Estimates, from a fitted model

For each compound: ML-estimated volume per atom [Å³]; ML-estimated formation enthalpy [eV/atom]; ML-estimated linear thermal expansion coefficient [10⁻⁶/K]
P3.99Sb0.01S10: 25.4 -0.23 20
EuH3C3O6: 10.96 -1.5 18
LuC2O2: 12.68 -1.8 9
KCa0.04Mn0.96Sb: 29.5 -0.46 24
Y8Zn2.25Se15Pb0.75: 25.6 -1.8 11
RbIn3H6S2O14: 11.37 -1.6 17
Mn2ZnSb2: 23.4 -0.16 14
Co2InO4 (I41/a): 10.76 -1.5 9
AsSCl3F6: 19.13 -1.5 32
Rb4Sn9: 38.2 -0.26 29
PrBSe3 (Pna21): 23.1 -1.2 13
Ba2ScGaS5: 25.0 -2.0 13
La6BP3O6: 19.03 -2.9 11
La2Ge (I4/mmm): 30.4 -0.72 11
LaPtTeO: 21.0 -2.0 13
Rb4LiIO6: 17.67 -1.5 29
Cu3Ni3B2O10: 9.59 -1.5 9
RbSeNO2: 18.70 -0.8 41
Rb6Ag2Ge3H6S13: 23.7 -0.76 26
BaLiSbTe3: 32.7 -1.0 20
KTi3S6: 21.8 -1.5 21
Ba5Sb17P5O43: 16.57 -2.1 15
LaH6C2SeCl3: 15.64 -0.8 24
Sc2TeSe2: 25.8 -1.7 13